Formula	Space group	Method	ΔHf [eV/atom]
tetragonal Hf₂N₂Po	P4̄m2, no. 115	ML-r2SCAN meta-GGA	-1.53
tetragonal In₃CaLi₄	P4/mmm, no. 123	ML-r2SCAN meta-GGA	-0.37
monoclinic Pb₁₁SNi₄Te₁₆	Cm, no. 8	ML-HSEsol	-0.32
cubic RuAgTlF₆	P2₁3, no. 198	ML-r2SCAN meta-GGA	-1.85
trigonal ZnRh₂Ba₃	P3̄, no. 147	ML-r2SCAN meta-GGA	-0.26
hexagonal Ga₂Co₂CrB	P6₃/mmc, no. 194	ML-r2SCAN meta-GGA	-0.12
monoclinic Nb₃TiN₆	P2₁/m, no. 11	ML-r2SCAN meta-GGA	-1.23
tetragonal InPd₅S	P4/mmm, no. 123	ML-r2SCAN meta-GGA	-0.41
hexagonal AgCuPtMg₃Y₃	P6̄, no. 174	ML-r2SCAN meta-GGA	-0.51
hexagonal Ni₃Mo₃P₂Te	P6̄2m, no. 189	ML-r2SCAN meta-GGA	-0.29
tetragonal Ti₂InLa₂	P4/mbm, no. 127	ML-r2SCAN meta-GGA	-0.10
monoclinic Cu₆Sc₂Li₃N₇	C2, no. 5	ML-r2SCAN meta-GGA	-0.38
monoclinic AuIrTi₂	C2/m, no. 12	ML-r2SCAN meta-GGA	-0.68
orthorhombic Zn₉Al₆P₄Se₁₂S₁₆	Pmmn, no. 59	ML-r²SCANh	-0.82
tetragonal Al₂Cd₂CaN₄	P4/m, no. 83	ML-r2SCAN meta-GGA	-0.77
orthorhombic PdRh₂	Immm, no. 71	ML-r2SCAN meta-GGA	0.08
orthorhombic NiTh	Pnma, no. 62	ML-r2SCAN meta-GGA	-0.35
hexagonal ZrHfSbAs	P6̄m2, no. 187	ML-r2SCAN meta-GGA	-1.04
rhombohedral ZnIrCaSr	R3m, no. 160	ML-r²SCAN+rVV10	-0.32
tetragonal MgThSi₂	I4₁/amd, no. 141	ML-r2SCAN meta-GGA	-0.52
tetragonal Al₆CoBa	P4/mmm, no. 123	ML-r2SCAN meta-GGA	-0.23
orthorhombic In₃RhSc₄	Cmm2, no. 35	ML-r2SCAN meta-GGA	-0.63
Nd5Ge3C	P-31m	ML-r2SCAN meta-GGA	-0.72
monoclinic Sc₈Si₁₁	P2₁/c, no. 14	ML-r2SCAN meta-GGA	-0.69
CsHgTe	R-3	ML-r²SCAN+rVV10	-0.72
La5Si2Bi	I4/mcm	ML-rev-vdW-DF2	-0.70
monoclinic V₂Sc₁₁Rb₆Te₂₂	P2/m, no. 10	ML-r²SCAN+rVV10	-1.35
monoclinic ScFe₆P₈O₃₂	Pm, no. 6	ML-r²SCAN+U	-2.20
triclinic Na₂Cu₂Si₄O₁₁·2H₂O	P1̄, no. 2	ML-r²SCAN+U	-2.17
orthorhombic Pd₉Ag₁₁Nb₈O₅₁	Immm, no. 71	ML-r2SCAN meta-GGA	-1.25
tetragonal Ag₂Ti₄Ho₂LiO₅	P4, no. 75	ML-r2SCAN meta-GGA	-2.24
orthorhombic WRu₂SnIn₃Mg₂	Fmmm, no. 69	ML-r2SCAN meta-GGA	-0.02